Estimated by a model fitted to DFT

baddeleyite-type HfO₂, vanadium in an interstitial position neighboring a substitutional Br impurity at the O site by ML-estimated HSE06 (remark: shallow levels aren't counted) → (6+/4+) charge transition level above the VBM 0.25 eV
α-Al2O3, complex of a Be_Al substitution and carbon substituting for aluminum by ML-estimated HSE06 (remark: shallow levels aren't counted) → ε(+1/0) above the valence band maximum 1.28 eV